| crystal | space group | method | bandwidth of hyperbolic dispersion [eV] |
|---|---|---|---|
| Sr4MgPdAu | Pnma | ML-r2SCAN | 0.000 |
| Y2CoRu3Zn4 | P-4m2 | ML-r2SCAN | 0.000 |
| Ni3Ga2 | P4/mmm | ML-r2SCAN | 0.000 |
| NbGaCu2Ge3Pt | R3 | ML-r2SCAN | 0.000 |
| Ge2AuZn6 | P-62m | ML-r2SCAN | 0.000 |
| Pr2Ga | Pnma | ML-r2SCAN | 0.000 |
| BaAl | P6_3/mmc | ML-r2SCAN+rVV10 | 0.000 |
| Ba2Pd7SnP3 | I-4m2 | ML-r2SCAN | 0.001 |
| La4Y6Ni4As9 | Pmm2 | ML-r2SCAN | 0.000 |
| Ca3Ga2Sn4 | C2/m | ML-r2SCAN | 0.000 |
| CaSbP16Pt | Cm | ML-r2SCAN+rVV10 | 0.007 |
| Sr3As2Zn2P4 | P-3m1 | ML-r2SCAN | 0.073 |
| Sr3La3HgTe8 | R-3m | ML-r2SCAN+rVV10 | 0.000 |
| CaIn6P | Imm2 | ML-r2SCAN | 0.000 |
| BaAsCuRu5 | Imm2 | ML-r2SCAN | 0.000 |
| La3Mg2Ag | Cmmm | ML-r2SCAN | 0.000 |
| TiRh6Al5 | Cmmm | ML-r2SCAN | 0.000 |
| Na2BiPu | Cmcm | ML-r2SCAN | 0.001 |
| CaNi2Al | P6_3/mmc | ML-r2SCAN | 0.107 |
| Nb6CN3 | R3 | ML-r2SCAN | 0.000 |
| LaCr3Co3Te8 | P2_1 | ML-r2SCAN+rVV10 | 0.000 |
| Hf4NiZn3 | P4/mmm | ML-r2SCAN | 0.000 |
| Mg2AgC | R-3m | ML-r2SCAN | 0.281 |
| YNiGaAl3 | Cmcm | ML-r2SCAN | 0.000 |